Approximate values from a learned model for possibly hypothetical materials (not calculations)

the junction between Y0.5Bi0.5Ga0.25Lu0.75O3 and AgNb0.75Ta0.25O3, coherently strained to (001)-oriented GdScO3 was studied in an ML model of a dielectric-dependent hybrid with spin–orbit coupling (remark: this method failed a lab check), where its band offset VBM(Y0.5Bi0.5Ga0.25Lu0.75O3) − VBM(AgTa0.25Nb0.75O3) equals 0.4 eV.
Within an ML model of a dielectric-dependent hybrid with spin–orbit coupling, the junction between Sr0.5Ca0.5Hf0.75Sn0.25O3 and PbHfO3, coherently strained to (001)-oriented CaSnO3 (remark: this method failed a lab check) is found to have a band offset VBM(Sr0.5Ca0.5Hf0.75Sn0.25O3) − VBM(PbHfO3) of -1.4 eV.
the junction between β-Ga1.25Al0.75O3 and β-Al1.5In0.25Ga0.25O3, coherently strained to (001)-oriented β-In0.25Ga1.75O3 was studied in an ML model of a dielectric-dependent hybrid with spin–orbit coupling (remark: this method failed a lab check), where its band offset VBM(β-Al0.75Ga1.25O3) − VBM(β-Al1.5In0.25Ga0.25O3) equals 0.3 eV.
the junction between Sr0.5Pb0.5Zr0.25Hf0.75O3 and BiGaO3, coherently strained to (001)-oriented SrHfO3 was studied in an ML model of a dielectric-dependent hybrid with spin–orbit coupling (remark: this method failed a lab check), where its band offset VBM(Sr0.5Pb0.5Zr0.25Hf0.75O3) − VBM(BiGaO3) equals 0.0 eV.
the junction between β-Al0.5In0.25Ga1.25O3 and β-Ga0.75Al1.25O3, coherently strained to (010)-oriented β-AlGaO3 was studied in an ML model of a dielectric-dependent hybrid with spin–orbit coupling (remark: this method failed a lab check), where its band offset VBM(β-Al0.5In0.25Ga1.25O3) − VBM(β-Al1.25Ga0.75O3) equals 0.2 eV.
Within an ML model of a dielectric-dependent hybrid with spin–orbit coupling, the junction between SrZrO3 and KNbO3, coherently strained to (001)-oriented SrZr0.25Sn0.75O3 (remark: this method failed a lab check) is found to have a band offset VBM(SrZrO3) − VBM(KNbO3) of -0.7 eV.
Within an ML model of a dielectric-dependent hybrid with spin–orbit coupling, the junction between β-Al0.25In0.25Ga1.5O3 and β-Ga1.25Al0.75O3, coherently strained to (001)-oriented β-AlIn0.5Ga0.5O3 (remark: this method failed a lab check) is found to have a band offset VBM(β-Al0.25In0.25Ga1.5O3) − VBM(β-Al0.75Ga1.25O3) of 0.0 eV.
the junction between Bi0.5La0.5ScO3 and SrZrO3, coherently strained to (001)-oriented PrScO3 was studied in an ML model of a dielectric-dependent hybrid with spin–orbit coupling (remark: this method failed a lab check), where its band offset VBM(La0.5Bi0.5ScO3) − VBM(SrZrO3) equals 1.2 eV.
the junction between LaScO3 and Sr0.5Ba0.5HfO3, coherently strained to (001)-oriented PrScO3 was studied in an ML model of a dielectric-dependent hybrid with spin–orbit coupling (remark: this method failed a lab check), where its band offset VBM(LaScO3) − VBM(Ba0.5Sr0.5HfO3) equals 0.5 eV.
the junction between CaSnO3 and SrSnO3, coherently strained to (001)-oriented SrTiO3 was studied in an ML model of a dielectric-dependent hybrid with spin–orbit coupling (remark: this method failed a lab check), where its band offset VBM(CaSnO3) − VBM(SrSnO3) equals 0.0 eV.
Within an ML model of a dielectric-dependent hybrid with spin–orbit coupling, the junction between KTaO3 and KSb0.25Ta0.75O3, coherently strained to (001)-oriented KTa0.75Sb0.25O3 (remark: this method failed a lab check) is found to have a band offset VBM(KTaO3) − VBM(KTa0.75Sb0.25O3) of 0.2 eV.
the junction between β-Al0.25In0.25Ga1.5O3 and β-AlGaO3, coherently strained to (−201)-oriented β-Al0.25Ga1.75O3 was studied in an ML model of a dielectric-dependent hybrid with spin–orbit coupling (remark: this method failed a lab check), where its band offset VBM(β-Al0.25In0.25Ga1.5O3) − VBM(β-AlGaO3) equals 0.3 eV.
Within an ML model of a dielectric-dependent hybrid with spin–orbit coupling, the junction between β-Ga1.5Al0.5O3 and β-Al0.25In0.25Ga1.5O3, coherently strained to (001)-oriented β-Al0.25In0.5Ga1.25O3 (remark: this method failed a lab check) is found to have a band offset VBM(β-Al0.5Ga1.5O3) − VBM(β-Al0.25In0.25Ga1.5O3) of 0.1 eV.
Within an ML model of a dielectric-dependent hybrid with spin–orbit coupling, the junction between NaTaO3 and Y0.5La0.5ScO3, coherently strained to (001)-oriented Ba0.5Pb0.5TiO3 (remark: this method failed a lab check) is found to have a band offset VBM(NaTaO3) − VBM(La0.5Y0.5ScO3) of -0.1 eV.
Within an ML model of a dielectric-dependent hybrid with spin–orbit coupling, the junction between YScO3 and BiSc0.75Al0.25O3, coherently strained to (001)-oriented SrTiO3 (remark: this method failed a lab check) is found to have a band offset VBM(YScO3) − VBM(BiAl0.25Sc0.75O3) of -1.0 eV.
the junction between Pb0.5Sr0.5TiO3 and Ca0.5Sr0.5ZrO3, coherently strained to (001)-oriented KTaO3 was studied in an ML model of a dielectric-dependent hybrid with spin–orbit coupling (remark: this method failed a lab check), where its band offset VBM(Sr0.5Pb0.5TiO3) − VBM(Sr0.5Ca0.5ZrO3) equals 1.5 eV.